Task: estimate the ML-DFT-r2SCAN result for tetragonal Sr2Au3MgCd4 [P-4m2, no. 115].
Answer: bulk modulus K 57 GPa

Task: estimate the ML-r²SCAN+U result for BaMgNi3O8 [R-3m].
Answer: bulk modulus K 103 GPa

Q: What does ML-r²SCAN with HSE06 band edges give for a Ba self-interstitial in monoclinic Ba2Ta2O7 [C2/m, no. 12] (remark: further charges may be stable)?
A: The charge-state transition level (+1/0) referenced to the VBM is 5.0 eV.

Task: estimate the ML-DFT-r2SCAN result for amorphous Si47N25B15Co13 (2.808 g/cc) (remark: a learned potential made the glass).
Answer: total dielectric constant (electronic + ionic) 16

Task: estimate the ML-DFT-HSE06 result for an orthorhombic Zr2Ti11Mn11O48(112) slab [Cmce, no. 64] (from the bulk band edges).
Answer: ionisation energy 8.0 eV

Task: estimate the ML-r²SCAN with hybrid band edges result for a film of a-La0.6Ga0.4O1.5 on monolayer MoS2 (remark: a learned potential made the glass; this method failed a lab check).
Answer: conduction band offset (CBO, La0.6Ga0.4O1.5 relative to MoS2) 3.1 eV

Task: estimate the ML-DFT-r2SCAN result for the (100) surface of MgTe2 [Pa-3].
Answer: ionisation energy 5.4 eV

Q: What does ML-r²SCAN+rVV10 give for amorphous SiO2-B2O3-TiO2-Al2O3 (molar ratio 64.7:14.7:17.6:2.9) (remark: a learned potential made the glass)?
A: The formation energy is -2.9 eV per atom.

Task: estimate the ML-DFT-r2SCAN result for a monoclinic Y3Ag2Ge9Pt4(102) slab [Pm, no. 6].
Answer: surface energy 1.0 J m-2

Q: What does ML-r²SCAN+rVV10 with HSE06 band edges give for P-3m1 BaMg2P2(0001) on P6322 SrGa2O4(0001)?
A: The E_v(BaMg2P2) - E_v(SrGa2O4) is 3.2 eV.

Task: estimate the ML-r²SCAN+rVV10 result for a Ho(10-10)/Sc5Si3(10-10) junction (remark: this method failed a lab check).
Answer: work of separation per unit area 2.5 J m-2

Task: estimate the ML-r²SCAN+rVV10 with HSE06 band edges result for LaScO3(001) with an Al(111) overlayer.
Answer: barrier height Φ_Bn 1.7 eV

Task: estimate the ML-r²SCAN+rVV10 result for amorphous Al0.85Ca0.15O1.13N0.2 (remark: a learned potential made the glass).
Answer: elastic modulus 142 GPa

Q: What does ML-r²SCAN+rVV10 give for amorphous Bi0.8Ba0.2O1.18N0.15 (remark: a learned potential made the glass)?
A: The formation energy is -1.4 eV per atom.

Q: What does ML-r²SCAN+rVV10 give for a Hf2Si(101)/YSi(111) junction (remark: this method failed a lab check)?
A: The work of separation per unit area is 2.6 J m-2.

Task: estimate the ML-DFT-r2SCAN result for CuAgSbTe2 [R-3m].
Answer: plasma frequency ω_p 4.4 eV